## TiIrCo$_2$ (P4/mmm)
ML-DFT (r2SCAN) results
maximum local magnetic moment: 1.68 μ_B

## LuU2O6 (P-1)
ML-hybrid DFT (HSE06) results
maximum local magnetic moment: 1.55 μ_B